# Output of a DFT surrogate for possibly hypothetical materials

When amorphous Te₂₅.₈Y₁₃.₉O₃₆.₂N₂₄.₁ is calculated with ML-r²SCAN (remark: a learned potential made the glass), the energy of formation is -1.5 eV atom⁻¹.

When Ni3B on ZnO(0001) is calculated with ML-r²SCAN, the interface energy E_int is 1.8 J m-2.

We ran ML-r²SCAN+rVV10 with HSE06 band edges on the NiAl (110)/α-cristobalite-structured SiO₂ (101) interface and found that its n-type Schottky barrier height is 3.9 eV.

When NbHf₂Ge₂N₇ in Pbam is calculated with ML-HSE, the high-frequency dielectric constant is 7.5.

We ran ML-r²SCAN on Al₄Cu₂Sr₉O₁₄ in C2/m and found that its high-frequency dielectric constant is 3.7.

We ran ML-HSE on potassium tetraperoxoniobate in I4̄2m and found that its high-frequency dielectric constant is 2.6.

When amorphous Si₂₂.₈Ti₁₄O₄₂.₃N₂₀.₉ is calculated with ML-r²SCAN+rVV10 (remark: a learned potential made the glass), the formation energy E_f is -2.4 eV atom⁻¹.

We ran an ML model of the study of adsorption in HSE06+D4 (starting from r²SCAN's structures) on the (100) surface of SrAgP3O9 in P-1 and found that its adsorption energy of hydrogen from HSE06 with the D4 dispersion correction is 1.0 eV.

When Au₂In₃Ca in P4₂/mnm is calculated with ML-r²SCAN, the bulk modulus B is 67 GPa.

When Cu₂SiSe₃ in Pnma is calculated with ML-HSE, the E_form is -0.4 eV atom⁻¹.

When the SrSnO₃–SrZrO₃ heterointerface grown on Sr₀.₅Pb₀.₅HfO₃(001) is calculated with an ML model of a dielectric-dependent hybrid+SOC (remark: this method failed a lab check), the Ec(SrZrO₃) - Ec(SrSnO₃) is 1.9 eV.

When Sr7H12Br2 in Cc is calculated with ML-r²SCAN, the me* is 2.2 m_0.

We ran ML-r²SCAN on an isolated Ge solute atom in body-centered cubic molybdenum and found that its enthalpy of dissolution of the solute from its elemental form is 0.0 eV.

We ran ML-r²SCAN on ReSiB in I4mm and found that its resistivity ρ at 300 K is 24 micro-ohm cm.

We ran ML-r²SCAN on Tl₂Ca₆Si₆O₁₉ in Ima2 and found that its modulus of rigidity is 42 GPa.

When Ni₃Yb₄As in Pmm2 is calculated with ML-r²SCAN, the modulus of rigidity is 29 GPa.